{"formula": "Dy2Br3Cl3", "sg": "P-31m", "xc": "ML-r2SCAN+rVV10", "remark": "without LO-TO splitting", "top optical phonon [cm⁻¹]": 269}
{"formula": "InAs–GaAs0.4375Sb0.5625 heterointerface, coherently strained to (001)-oriented InAs", "xc": "ML-HSE06 + SOC", "remark": "this method failed a lab check", "electron barrier from the first layer into the second [eV]": 0.48}
{"formula": "fcc Al (100)/perovskite Ti3AlC (100) interface", "xc": "ML-r2SCAN+rVV10", "remark": "this method failed a lab check", "work of separation [J/m²]": 2.95}
{"formula": "amorphous Ta2O5-TeO2-SiO2 (molar ratio 63.9:29.5:6.6)", "xc": "ML-r2SCAN+rVV10", "remark": "a learned potential made the glass", "Young's modulus [GPa]": 81}
{"formula": "Ba3Mg3O14P2Te", "sg": "P321", "xc": "ML-hybrid DFT (HSE06)", "predicted band gap [eV]": 5.46}
{"formula": "AlITe", "sg": "C2/m", "xc": "ML-r2SCAN+rVV10", "mean electron mass [electron masses]": 0.47}
{"formula": "Ba2F7Mn2O3P", "sg": "P21/c", "xc": "ML-r2SCAN+U", "remark": "without LO-TO splitting", "top optical phonon [cm⁻¹]": 1027}
{"formula": "Ge2Rb2Se5", "sg": "C2/c", "xc": "ML-r2SCANh", "static permittivity": 7.5}
{"formula": "B6Co6Hf5InSi(100) surface", "sg": "P4/mmm", "xc": "ML-DFT (r2SCAN)", "surface energy [J/m²]": 2.63}
{"formula": "ordered GeTe0.75S0.25(11-20) surface", "sg": "R3m", "xc": "an ML model of the study of adsorption in HSE06 (starting from r2SCAN's structures)", "adsorption energy of S by HSE06 [eV]": 0.50}
{"formula": "NbH2 on InP(001)", "xc": "ML-r2SCAN with HSE06 band edges", "remark": "this method failed a lab check", "electron barrier [eV]": 0.27}
{"formula": "MoO2Sc", "sg": "P-3", "case": "migration of the O interstitial, path: the easiest", "xc": "ML-r2SCAN on a learned potential's paths", "migration barrier [eV]": 1.22}
{"formula": "Rh6SiV5", "sg": "R-3m", "xc": "ML-DFT (r2SCAN)", "bulk modulus [GPa]": 237}
{"formula": "BrClH2K4", "sg": "P2/m", "xc": "ML-hybrid DFT (HSE06)", "predicted band gap [eV]": 4.82}
{"formula": "CuLiO2Sr(101) surface", "sg": "I4/mmm", "case": "from the bulk band edges", "xc": "ML-hybrid DFT (HSE06)", "ionization potential [eV]": 3.59}
{"formula": "K3P", "sg": "P63/mmc", "xc": "ML-hybrid DFT (HSE06)", "electronic permittivity": 5.51}
{"formula": "Li2RbSb", "sg": "Pmmn", "xc": "ML-hybrid DFT (HSE06)", "predicted band gap [eV]": 1.38}
{"formula": "BaMgO6Pb2(011) surface", "sg": "Pmn21", "xc": "ML-DFT (r2SCAN)", "surface energy [J/m²]": 0.95}
{"formula": "MnCdTe2Au2S2", "sg": "P21/m", "xc": "ML-r2SCANh", "static permittivity": 12.7}
{"formula": "FeNiO2", "sg": "C2/c", "xc": "ML-r2SCAN+U", "hole mass [m_e]": 6.6}
{"formula": "BiTa3Te5", "sg": "Cm", "case": "Ta and Te on each other's sites, charge: 0", "xc": "ML-r2SCAN+rVV10", "energy to exchange two nearby atoms [eV]": 4.36}
{"formula": "O6PtRu2(100) surface", "sg": "Pbca", "xc": "ML-DFT (r2SCAN)", "surface energy [J/m²]": 1.48}
{"formula": "Ag6Zn7(001) surface", "sg": "I4/mmm", "xc": "ML-RPBE", "adsorption energy of O by RPBE [eV]": 0.78}
{"formula": "As2MgZn2", "sg": "P-1", "xc": "ML-DFT (r2SCAN)", "bulk modulus [GPa]": 63}
{"formula": "AgFe2NaS4", "sg": "Pc", "case": "neutral V_{S}, S-rich", "xc": "ML-HSE06+D3", "defect formation energy [eV]": 2.41}
{"formula": "LaScMgGe2", "sg": "I-4m2", "case": "Mg and Ge on each other's sites, charge: 0", "xc": "ML-DFT (r2SCAN)", "energy to exchange two nearby atoms [eV]": 1.80}
{"formula": "Al2Ga3P3Te3", "sg": "Cm", "xc": "ML-hybrid DFT (HSE06)", "predicted band gap [eV]": 1.17}
{"formula": "Dy2Zr3Ti5Sb5", "sg": "I4/mmm", "case": "(103) surface", "xc": "ML-r2SCAN+rVV10", "work function [eV]": 3.77}
{"formula": "Mg2O4Ti", "sg": "P-3", "case": "V_{O}", "xc": "ML-r2SCAN with HSE06 band edges", "remark": "further charges may be stable", "transition level above valence band (+1/0) [eV]": 3.91}
{"formula": "Cr15N16", "sg": "Im-3m", "xc": "ML-DFT (r2SCAN)", "predicted band gap [eV]": 0.00}
{"formula": "Au", "sg": "P63/mmc", "case": "dilute Ge dopant", "xc": "ML-DFT (r2SCAN)", "heat of solution from its element [eV]": 0.58}
{"formula": "Cs5RbIn2Bi2As2", "sg": "C2", "xc": "ML-r2SCAN+rVV10", "hole mass [m_e]": 1.59}